crystal  theory  remark  static dielectric constant
B–N glass (84 at.% B and 16 at.% N, 2.250 g/cc)  ML-r²SCAN  a learned potential made the glass  13.1
Sn₀.₃₂Zn₀.₂₈Al₀.₂Mg₀.₂Ox glass  ML-r²SCAN  a learned potential made the glass  12.5
amorphous As86Mg14 oxynitride with 36% N  ML-r²SCAN  a learned potential made the glass  11.1
Sb–Te–Se–S glass (44 at.% Sb, 29 at.% Te, 25 at.% Se and 2 at.% S)  ML-r²SCAN  a learned potential made the glass  40.3
Ta₀.₅₁Ti₀.₂₆La₀.₂₃Ox glass  ML-r²SCAN  a learned potential made the glass  22.3
Y-Ta-O-N glass (cation ratio Y:Ta = 82:18, N/(N+O) = 0.5)  ML-r²SCAN  a learned potential made the glass  21.7
Al-Si-O-N glass (cation ratio Al:Si = 52:48, N/(N+O) = 0.4)  ML-r²SCAN  a learned potential made the glass  8.0
Zr₀.₇₁Ca₀.₂₉Ox glass  ML-r²SCAN  a learned potential made the glass  20.4
amorphous Nb91In9 oxide  ML-r²SCAN  a learned potential made the glass  23.1
Ta₀.₄₁Hf₀.₂₆Si₀.₁₇Ba₀.₁₆Ox glass  ML-r²SCAN  a learned potential made the glass  14.1
amorphous La46Sr34Nb20 oxide  ML-r²SCAN  a learned potential made the glass  20.3
Ta₀.₄₈Bi₀.₃₇Zn₀.₀₈Ti₀.₀₇Ox glass  ML-r²SCAN  a learned potential made the glass  24.3